At the ML-r²SCAN level, amorphous SiO2/HfO2 with an oxide layer of 50% Sc and 50% W (remark: a learned potential made the glass; this method failed a lab check; the HfO2 is largely crystalline) shows a ΔVth of -0.140 V. According to ML-r²SCAN, an amorphous SiO₂/HfO₂ gate stack with 75% Th–25% V oxide dipole layer (remark: a learned potential made the glass; this method failed a lab check; the HfO2 is largely crystalline) has a ΔVth of -0.324 V. At the ML-r²SCAN level, an amorphous SiO₂/HfO₂ gate stack with 75% Lu–25% B oxide dipole layer (remark: a learned potential made the glass; this method failed a lab check; the HfO2 is largely crystalline) shows a ΔVth of -0.204 V. At the ML-r²SCAN level, amorphous SiO2/HfO2 with an oxide layer of 75% Pa and 25% B (remark: a learned potential made the glass; this method failed a lab check; the HfO2 is largely crystalline) shows a ΔVth of -0.235 V. At the ML-r²SCAN level, an amorphous SiO₂/HfO₂ gate stack with 50% B–50% Lu oxide dipole layer (remark: a learned potential made the glass; this method failed a lab check; the HfO2 is largely crystalline) shows a ΔVth of -0.186 V. According to ML-r²SCAN, an amorphous SiO₂/HfO₂ gate stack with 75% Gd–25% Dy oxide dipole layer (remark: a learned potential made the glass; this method failed a lab check; the HfO2 is largely crystalline) has a ΔVth of -0.433 V. At the ML-r²SCAN level, amorphous SiO2/HfO2 with an oxide layer of 50% Tc and 50% Zr (remark: a learned potential made the glass; this method failed a lab check; the HfO2 is largely crystalline) shows a ΔVth of -0.204 V. At the ML-r²SCAN level, an amorphous SiO₂/HfO₂ gate stack with 75% Mg–25% Y oxide dipole layer (remark: a learned potential made the glass; this method failed a lab check; the HfO2 is largely crystalline) shows a ΔVth of -0.366 V.